Estimated by a model fitted to DFT

{"compound": "polar orthorhombic HfO2", "space_group": "Pca2_1", "system": "Ru diffusing interstitially, +1 charge state", "method": "estimated r2SCAN", "migration barrier [eV]": 2.53}
{"compound": "SiC", "space_group": "P63mc", "system": "N migration by the vacancy mechanism, 4H, on Si's site, paired with a vacancy of Si, charge 0", "method": "ML-estimated r2SCAN", "migration barrier [eV]": 6.6}
{"compound": "diamond-cubic C", "space_group": "Fd-3m", "system": "Ag diffusing interstitially, +2 charge state", "method": "ML-r2SCAN", "migration barrier [eV]": 1.98}
{"compound": "zinc-blende ZnSe", "space_group": "F-43m", "system": "Co diffusing interstitially, neutral", "method": "ML-r2SCAN", "migration barrier [eV]": 0.3}
{"compound": "wurtzite BeO", "space_group": "P6_3mc", "system": "W diffusing interstitially, neutral", "method": "ML-predicted r2SCAN", "migration barrier [eV]": 1.83}
{"compound": "ordered crystalline InGaZnO4", "space_group": "P2/m", "system": "B diffusing interstitially, +1 charge state", "method": "ML-estimated HSE06", "migration barrier [eV]": 1.36}
{"compound": "GeO2", "space_group": "P42/mnm", "system": "Co migration by the interstitial mechanism, rutile, charge +2", "method": "ML-estimated HSE06", "migration barrier [eV]": 0.5}
{"compound": "diamond-cubic Si", "space_group": "Fd-3m", "system": "vacancy-assisted diffusion of substitutional W on Si sites, +1 charge state", "method": "ML-estimated r2SCAN", "migration barrier [eV]": 1.97}
{"compound": "MoS2", "space_group": "P63/mmc", "system": "W migration by the interstitial mechanism, bulk 2H, charge +1", "method": "estimated r2SCAN", "migration barrier [eV]": 1.43}
{"compound": "θ-Al2O3", "space_group": "C2/m", "system": "Sb diffusing interstitially, +3 charge state", "method": "ML-predicted r2SCAN", "migration barrier [eV]": 1.41}
{"compound": "zinc-blende CdTe", "space_group": "F-43m", "system": "Sb diffusing interstitially, +3 charge state", "method": "ML-HSE06", "migration barrier [eV]": 1.02}
{"compound": "Y2O3", "space_group": "Ia-3", "system": "P migration by the vacancy mechanism, bixbyite, on O's site, paired with a vacancy of O, charge +3", "method": "ML-r2SCAN", "migration barrier [eV]": 1.64}
{"compound": "rutile SnO2", "space_group": "P4_2/mnm", "system": "vacancy-assisted diffusion of substitutional S on O sites, neutral", "method": "ML-estimated HSE06", "migration barrier [eV]": 3.11}
{"compound": "tetragonal ZrO2", "space_group": "P4_2/nmc", "system": "vacancy-assisted diffusion of substitutional Nb on Zr sites, -3 charge state", "method": "estimated r2SCAN", "migration barrier [eV]": 3.25}
{"compound": "zinc-blende BAs", "space_group": "F-43m", "system": "vacancy-assisted diffusion of substitutional Ge on B sites, neutral", "method": "ML-estimated HSE06", "migration barrier [eV]": 4}
{"compound": "rutile TiO2", "space_group": "P4_2/mnm", "system": "Al diffusing interstitially, +1 charge state", "method": "ML-r2SCAN", "migration barrier [eV]": 1.31}
{"compound": "rhombohedral LiTaO3", "space_group": "R3c", "system": "B diffusing interstitially, +1 charge state", "method": "estimated r2SCAN", "migration barrier [eV]": 1.2}
{"compound": "wurtzite GaN", "space_group": "P6_3mc", "system": "vacancy-assisted diffusion of substitutional Cd on Ga sites, -4 charge state", "method": "surrogate r2SCAN", "migration barrier [eV]": 2.18}
{"compound": "rock-salt TaC", "space_group": "Fm-3m", "system": "vacancy-assisted diffusion of substitutional Te on Ta sites", "method": "surrogate r2SCAN", "migration barrier [eV]": 5.16}